# Approximate values from a learned model for materials that may not exist (not first-principles results)

At the ML-r2SCAN level, AuZr2Ge (P21/m) shows a formation energy of -0.7 eV/atom.
At the ML-r2SCAN level, the YIn3/N-terminated diamond(001) interface shows an interface energy of 2.4 J/m².
At the ML-r2SCAN+rVV10 level, 82ZrO2-14WO3-4SnO2 glass (mol%) (remark: a learned potential made the glass) shows a formation energy of -3.3 eV/atom.
According to ML-r2SCAN, Na6Ca3Mg3Zr2F26 (P21/c) has a predicted band gap of 7.3 eV.
According to ML-r2SCAN, V4YLa3O16 (P3) has a static dielectric constant of 17.
At the ML-r2SCAN+rVV10 level, Zr29Te40As31 glass (remark: a learned potential made the glass) shows a density of 5.5 g/cm³.
According to ML-r2SCAN on a learned potential's paths, Sr interstitial migration in Nb4Sr5O15 (P-3c1) (ion charge: 2, path: the easiest) has a migration barrier of 0.4 eV.
According to ML-r2SCAN+rVV10, non-crystalline Sb30Ga70 (remark: a learned potential made the glass) has a density of 5.8 g/cm³.